Estimates, from a fitted model

Columns: ML-estimated lattice constant a [ångströms]; ML-estimated ΔH_f [eV/at.]; ML-estimated linear thermal expansion coefficient [ppm/°C]
I4/mmm Zn2SbS2 = 4.190 -0.59 11
Fm-3m GdO = 4.945 -3.13 12
I4/mmm Ti3Si4 = 6.45 -0.67 10
P4/mbm Hf3Al5B2 = 4.982 -0.56 9
Fd-3m Ni0.48Zn0.52Fe2O4 = 8.65 -1.69 9
P4/mmm TbSb2ClO4 = 3.909 -2.27 13
Fm-3m Ba2GdSbSe6 = 9.95 -1.57 14
Fm-3m Rb2SiCl6 = 10.41 -1.85 41
P63/m Na1.14Mg1.68Ca0.15Al4.74Si1.23O12 = 8.99 -3.27 7.3
P-62m Yb3Mg3Ge2Au = 8.25 -0.69 15
Fm-3c EuCd13 = 11.87 -0.13 24
Pm-3m EuSiAu3 = 5.158 -0.55 16
P63/mmc Pt0.34Re0.66 = 2.838 -0.17 6.1
P-31m K0.54Fe4O7H1.46 = 6.270 -1.61 11
R-3 Al41V8 = 7.68 -0.18 14
P-3m1 CaSr2P2 = 5.072 -1.26 15
I-4 Ag2InGaS1.6O2.4 = 5.605 -1.03 6.6
P4/nmm EuMnSeF = 4.094 -2.37 16
F-43m Li6AsS5Cl = 8.93 -1.21 24
P-3 K4SnAs6 = 10.40 -0.45 26
Fm-3m Ge0.98Sn0.02S = 6.35 -0.32 17
Pm-3m Ba0.33La0.67B6 = 5.455 -0.50 5.7
R3 Ca2Sr3CF3 = 5.938 -2.07 20
I4/mmm La3Ce(NiP)8 = 4.257 -1.03 15